Surrogate-model predictions

Be_{Ge}–Ni_{Ge} in α-germanium was studied in estimated DFT-HSE06, where its binding energy (energy cost of separating the pair) for (Be_{Ge}–Ni_{Ge})^-2 formed from Be_{Ge}^-2 + Ni_{Ge}^0 equals 0.09 eV.

Al_{Hf}–Be_{Hf} in monoclinic hafnium dioxide was studied in ML-predicted DFT-HSE06, where its binding energy (energy cost of separating the pair) for (Al_{Hf}–Be_{Hf})^+1 formed from Al_{Hf}^0 + Be_{Hf}^+1 equals 1.39 eV.

Within ML-estimated DFT-HSE06, C on O's site next to Si on Y's site in cubic Y2O3 (Ia-3) is found to have a binding energy (energy cost of separating the pair) for (C_{O}–Si_{Y})^0 formed from C_{O}^-1 + Si_{Y}^+1 of 1.99 eV.

Nb_{Zr}–P_{Zr} in monoclinic zirconium oxide (P21/c, no. 14) was studied in ML-predicted DFT-HSE06 (remark: shallow levels aren't counted), where its (+3/+2) level's depth below the conduction band minimum equals 4.98 eV.

Within surrogate DFT-HSE06, interstitial Mn (Mn_{i}) diffusion in rock-salt magnesia (+1 charge state) is found to have a migration barrier of 0.4 eV.

Ni_{Mo}–V_{S} in 2H-molybdenum(IV) sulfide was studied in ML-estimated DFT-HSE06, where its binding energy (energy cost of separating the pair) for E_F at the CBM equals 0.17 eV.

Within ML-predicted DFT-HSE06, V_{N}–V_{Si} in beta-silicon nitride (P63/m, no. 176) (remark: shallow levels aren't counted) is found to have a (-2/-3) level relative to the valence band maximum of 2.74 eV.

Within ML-DFT-HSE06, B on Si's site next to interstitial N in α-quartz SiO2 (P3221) (remark: shallow levels aren't counted) is found to have a donor ionization energy (+1/0) of 5.69 eV.

Fe_{Ga}–P_{O} in β-gallia (C2/m, no. 12) was studied in surrogate DFT-HSE06, where its binding energy (energy cost of separating the pair) for (Fe_{Ga}–P_{O})^+5 formed from Fe_{Ga}^0 + P_{O}^+5 equals 0.16 eV.

Within ML-predicted DFT-r2SCAN, interstitial Ta (Ta_{i}) diffusion in zinc-blende boron arsenide (neutral) is found to have a migration barrier of 2.54 eV.

Interstitial Sc (Sc_{i}) diffusion in corundum aluminium oxide (+3 charge state) was studied in estimated DFT-r2SCAN, where its migration barrier equals 3.59 eV.

Within estimated DFT-r2SCAN, the La–vacancy pair moving on the Zn sublattice in wurtzite zinc(II) oxide (-1 charge state) is found to have a migration barrier of 1.57 eV.

Re_{Si}–Sc_{Hf} in zircon-type hafnium orthosilicate was studied in estimated DFT-HSE06 (remark: shallow levels aren't counted), where its (+2/+1) level relative to the valence band maximum equals 2.56 eV.

Sn on Si's site next to interstitial N in 4H-SiC (P63mc) was studied in surrogate DFT-HSE06, where its binding energy (energy cost of separating the pair) for neutral defects equals -0.21 eV.

Re_{Ga}–Sn_{Ga} in wurtzite gallium(III) nitride (P63mc, no. 186) was studied in ML-estimated DFT-HSE06 (remark: shallow levels aren't counted), where its (+4/+3) level relative to the valence band maximum equals 0.15 eV.

Cd on Te's site next to I on Te's site in zinc-blende CdTe (F-43m) was studied in ML-predicted DFT-HSE06 (remark: shallow levels aren't counted), where its (+3/+1) level relative to the valence band maximum equals 0.81 eV.

Mg_{Ge}–P_{Ge} in α-quartz germanium oxide was studied in ML-DFT-HSE06, where its binding energy (energy cost of separating the pair) for neutral defects equals 4.48 eV.

Within surrogate DFT-r2SCAN, the Li–vacancy pair moving on the B sublattice in zinc-blende boron nitride (-5 charge state) is found to have a migration barrier of 3.11 eV.

Sn_{Zn}–F_{i} in IGZO (P2/m, no. 10) (long-range-ordered alloy) was studied in ML-estimated DFT-HSE06 (remark: shallow levels aren't counted), where its (+2/+1) level relative to the valence band maximum equals 0.13 eV.

Within ML-estimated DFT-HSE06, As_{Al}–Fe_{Al} in wurtzite aluminum nitride (P63mc, no. 186) is found to have a binding energy (energy cost of separating the pair) for neutral defects of 0.65 eV.

Ba on Sn's site next to S on O's site in rutile SnO2 (P42/mnm) was studied in ML-predicted DFT-HSE06, where its binding energy (energy cost of separating the pair) for E_F at midgap equals 3.09 eV.

Interstitial Sr (Sr_{i}) diffusion in zircon-type ZrSiO4 (+2 charge state) was studied in ML-predicted DFT-r2SCAN, where its migration barrier equals 0.38 eV.

Within ML-estimated DFT-HSE06, interstitial As (As_{i}) diffusion in wurtzite beryllia (+3 charge state) is found to have a migration barrier of 2.18 eV.

Within ML-estimated DFT-HSE06, As on Si's site next to interstitial Cu in diamond cubic Si (Fd-3m) (remark: shallow levels aren't counted) is found to have a (+1/0) level relative to the valence band maximum of 0.76 eV.